Estimates for ideal, clean interfaces

According to ML-r2SCAN+rVV10, a Pnma LaYO3(100)/C2/m BiSe2(100) stack has a work of separation of 1.03 J/m².
At the ML-r2SCAN+rVV10 level, a P4/mmm TaRu(110)/Pbcn FeAl3Si2(001) stack shows a work of separation of 4.14 J/m².
According to ML-r2SCAN+rVV10, SrF2(110) with a K(110) overlayer (remark: this method failed a lab check: a work of adhesion's change between two substrates) has a work of separation of 0.32 J/m².
According to ML-r2SCAN+rVV10, Ti-terminated Ti2AlN(0001) with a Pt(111) overlayer (remark: this method has passed no lab check, and failed one on pairs that react) has a work of separation of 6.56 J/m².
At the ML-r2SCAN+rVV10 level, P4/nmm Ta2Se(001) on P4/mbm KAlF4(001) (remark: this method failed a lab check: work of separation) shows a work of separation of 0.15 J/m².
According to ML-r2SCAN+rVV10, a Pm-3n Mo3Si(111)/R-3m RbHoO2(0001) stack (remark: this method failed a lab check: work of separation) has a work of separation of 0.5 J/m².
According to ML-r2SCAN+rVV10, an I4/mcm Mo5Si3(110)/P-4m2 AlInP2(100) [zincblende (110)] stack (remark: this method failed a lab check: work of separation) has a work of separation of 2.61 J/m².
According to ML-r2SCAN+rVV10, Sc(0001) on HfO2(110) (polar orthorhombic hafnia structure) (remark: this method failed a lab check: a work of adhesion's change between two substrates) has a work of separation of 2.32 J/m².
According to ML-r2SCAN+rVV10, a P6_3/mmc Tm(0001)/Fd-3m LuIr2(111) stack has a work of separation of 4.44 J/m².
At the ML-r2SCAN+rVV10 level, Im-3m Ta(100) on Fm-3m Rh(100) shows a work of separation of 5.58 J/m².
According to ML-r2SCAN+rVV10, a P6_3/mmc V2AlC(0001)/P6_3/mmc Mg(10-11) stack has a work of separation of 2.95 J/m².
At the ML-r2SCAN+rVV10 level, a Fm-3m HfC(100)/Pnma BaH2(001) stack (remark: this method failed a lab check: work of separation) shows a work of separation of 0.84 J/m².
At the ML-r2SCAN+rVV10 level, a Pm-3m VIr3(111)/P6_3/mmc Tb(0001) stack shows a work of separation of 4.13 J/m².
At the ML-r2SCAN+rVV10 level, an Im-3m Mo(110)/Fm-3m RbCl(110) stack (remark: this method failed a lab check: work of separation) shows a work of separation of 0.47 J/m².
At the ML-r2SCAN+rVV10 level, a Fm-3m BaO(100)/P2_12_12_1 GeF2(100) stack shows a work of separation of 0.94 J/m².
According to ML-r2SCAN+rVV10, P6/mmm MgB2(10-10) on Pbca PdSe2(001) (remark: this method failed a lab check: work of separation) has a work of separation of 1.64 J/m².
At the ML-r2SCAN+rVV10 level, R-3m Sb(0001) on I41/amd ThCl4(100) (remark: this method failed a lab check: work of separation) shows a work of separation of 0.18 J/m².
At the ML-r2SCAN+rVV10 level, an I4_1md NbP(001)/Fm-3m PtIn2(110) stack shows a work of separation of 3.2 J/m².
According to ML-r2SCAN+rVV10, IrSi(011) with an Al(111) overlayer (remark: this method has passed no lab check, and failed one on pairs that react) has a work of separation of 2.6 J/m².
According to ML-r2SCAN+rVV10, a R-3c Ga2O3(10-11)/Pnma Ca2Ge(100) stack has a work of separation of 2.39 J/m².
At the ML-r2SCAN+rVV10 level, a R-3m LiPb(10-11)/Pm-3n Mo3Si(110) stack shows a work of separation of 2.61 J/m².
At the ML-r2SCAN+rVV10 level, a Fm-3m ZrN(100)/Ia-3 Ho2O3(100) stack (remark: this method failed a lab check: work of separation) shows a work of separation of 1.48 J/m².
At the ML-r2SCAN+rVV10 level, a F-43m BN(110)/R-3c Ga2O3(01-12) stack shows a work of separation of 1.21 J/m².
According to ML-r2SCAN+rVV10, an I4/mmm TiAl3(112)/Pm-3m ErMg(110) stack has a work of separation of 2.42 J/m².
At the ML-r2SCAN+rVV10 level, a Fd-3m YPt2(111)/P-62m Pd2Si(11-21) stack shows a work of separation of 3.04 J/m².
According to ML-r2SCAN+rVV10, a P6_3/mmc Re(0001)/R-3m NaN3(11-20) stack (remark: this method failed a lab check: work of separation) has a work of separation of 0.7 J/m².
At the ML-r2SCAN+rVV10 level, a Fm-3m La(110)/I4/mmm WSi2(101) stack shows a work of separation of 3.09 J/m².
At the ML-r2SCAN+rVV10 level, a Pm-3m PrB6(111)/R32 Ni3Se2(10-11) stack shows a work of separation of 1.21 J/m².
According to ML-r2SCAN+rVV10, a Fm-3m Al(111)/Pm-3m TmIn3(111) stack has a work of separation of 1.58 J/m².
According to ML-r2SCAN+rVV10, a P4/nmm LaCuOS(102)/F-43m ZnSe(110) stack has a work of separation of 0.79 J/m².
According to ML-r2SCAN+rVV10, an I4/mmm CaO2(001)/I-43d Bi4Ge3O12(100) stack has a work of separation of 0.33 J/m².
At the ML-r2SCAN+rVV10 level, a Fm-3m La(100)/Fm-3m CeO2(110) stack (remark: this method failed a lab check: work of separation) shows a work of separation of 2.66 J/m².